{"formula": "Al2GeTe2", "sg": "P-3m1", "xc": "ML-r2SCAN+rVV10", "K_0 [GPa]": 28.8}
{"formula": "BaIn2O4", "sg": "R3, No. 146", "xc": "ML-r2SCAN+rVV10", "K_0 [GPa]": 70}
{"formula": "K4Cr3Fe4RuS12", "sg": "R-3m", "xc": "ML-r2SCAN meta-GGA", "K_0 [GPa]": 56}
{"formula": "Y3Pd2Zn2As4", "sg": "P-3m1, No. 164", "xc": "ML-r2SCAN meta-GGA", "K_0 [GPa]": 93}
{"formula": "KGa7Hf4Ta4O24", "sg": "P-6, No. 174", "xc": "ML-r2SCAN meta-GGA", "K_0 [GPa]": 119}
{"formula": "MgAs2O6", "sg": "Pnma, No. 62", "xc": "ML-r2SCAN meta-GGA", "K_0 [GPa]": 182}
{"formula": "Ca6Y2In4O15", "sg": "P2/c", "xc": "ML-r2SCAN meta-GGA", "K_0 [GPa]": 131}
{"formula": "HfCrAl4", "sg": "Pmma, No. 51", "xc": "ML-r2SCAN meta-GGA", "K_0 [GPa]": 105}
{"formula": "SrZnOSe", "sg": "P63mc, No. 186", "xc": "ML-r2SCAN meta-GGA", "K_0 [GPa]": 62}
{"formula": "PbNi(BO3)2", "sg": "R-3, No. 148", "xc": "ML-r2SCAN+U", "K_0 [GPa]": 155}
{"formula": "HfUO4", "sg": "P2/c", "xc": "ML-r2SCAN+U", "K_0 [GPa]": 192}
{"formula": "MgRuGe", "sg": "Pnma, No. 62", "xc": "ML-DFT (PBEsol)", "K_0 [GPa]": 132}